# Machine-learning estimates for known or invented materials (not first-principles results)

Calculations on Zn$_{5}$O$_{4}$ (space group R-3m) with ML-DFT-r2SCAN yield a plasma frequency of 3.12 eV.
Calculations on a Ta$_{2}$Se contact to 1L SnS with ML-r2SCAN+rVV10 with HSE06 band edges (remark: this method failed a lab check) yield an electron barrier of 0.86 eV.